{"formula": "CsK2AlO3", "sg": "C2/m", "xc": "ML-DFT (r2SCAN)", "E(VB) − E(VB−1) [eV]": 0.01}
{"formula": "Sr3Mg4Ca4", "sg": "Immm", "xc": "ML-DFT (r2SCAN)", "visible light transmittance of a 10 nm film [%]": 57}
{"formula": "CoIrAgSi", "sg": "F-43m", "xc": "ML-DFT (r2SCAN)", "unscreened Drude plasma energy [eV]": 4.7}
{"formula": "TlRe3O4Cl2", "sg": "P-1", "xc": "ML-r2SCAN+rVV10", "sound velocity v_T (shear mode) [km s⁻¹]": 1.4}
{"formula": "CrTiSbO6", "sg": "Cmm2", "xc": "ML-r2SCAN+U and HSE06", "ionic contribution to the dielectric constant": 15}
{"formula": "TlLaTeSe", "sg": "F-43m", "xc": "ML-DFT (r2SCAN)", "average energy of the polar longitudinal-optic modes [meV]": 17}
{"formula": "GaNi4IrO9", "sg": "P3", "xc": "ML-r2SCAN+U", "crystal density [g/cm³]": 7.2}
{"formula": "B6H6Cl2KNO3S", "sg": "P21/c", "xc": "ML-r2SCAN+rVV10", "longitudinal sound velocity [km s⁻¹]": 4.0}
{"formula": "NASICON-type BaTi4(PO4)6", "xc": "ML-DFT (r2SCAN)", "hole-polaron binding energy E_b [meV]": 493}
{"formula": "Sr4Bi2O", "sg": "P21/m", "xc": "ML-r2SCAN + SOC", "valence-band spin splitting [meV]": 0.0}
{"formula": "VMnNi2", "sg": "P4/mmm", "xc": "ML-DFT (r2SCAN)", "R(550 nm) [%]": 64}
{"formula": "Y3RuO7", "sg": "C2221", "xc": "ML-r2SCAN and HSE06", "elastic constant C11 [GPa]": 248}
{"formula": "BaLaPdSi3", "sg": "Fmmm", "xc": "ML-DFT (r2SCAN)", "absorption cross section per particle volume (C_abs/V) for a small sphere immersed in water, 400 to 700 nm [μm²/μm³]": 13}
{"formula": "TaMn2Ga5", "sg": "I4/mmm", "xc": "ML-DFT (r2SCAN)", "interband imaginary permittivity ε″ at 1.5 eV": 28}
{"formula": "Ce2Sc2Al2GaCu3Ni3", "sg": "P3m1", "xc": "ML-DFT (r2SCAN)", "modulus of elasticity [GPa]": 108}
{"formula": "Sc(OH)I2·5H2O", "sg": "P-1", "xc": "ML-r2SCAN+rVV10", "cell volume per atom [Å³ per atom]": 12}
{"formula": "YAsSe", "sg": "Pnma", "xc": "ML-DFT (r2SCAN)", "elastic constant C11 [GPa]": 150}
{"formula": "Ni(111)/C49-structured TiSi2(111)", "xc": "ML-r2SCAN+rVV10", "remark": "this method failed a lab check", "work of adhesion (capped at twice the metal surface energy) [J/m²]": 3.9}
{"formula": "CaWB4", "sg": "P6/mmm", "xc": "ML-DFT (r2SCAN)", "DOS at E_F with SOC [per eV per atom]": 0.19}
{"formula": "Ho3CoO6", "sg": "Cmc21", "case": "evaluated at temperature T = 300 K", "xc": "ML-r2SCAN+rVV10", "heat-capacity-weighted phonon–phonon linewidth in per cent of frequency": 2.3}
{"formula": "Ca2MnPt2O8", "sg": "C2/c", "xc": "ML-r2SCAN+U shifted to the HSE06 gap", "estimated excess of the optical onset over the energy gap [eV]": 0.12}
{"formula": "Ba4SiP4", "sg": "P-421c", "xc": "ML-DFT (r2SCAN)", "m_n* parallel to the (001) plane [m_e]": 0.8}
{"formula": "Bi4Te3O3", "sg": "P21", "case": "at 300 K", "xc": "ML-r2SCAN+rVV10", "LTC along the c-axis [W/mK]": 0.5}
{"formula": "Ba2Co(AsO4)2", "sg": "P21/c", "xc": "ML-r2SCAN+U and HSE06", "total intensity of the IR-active modes [km/mol]": 6353}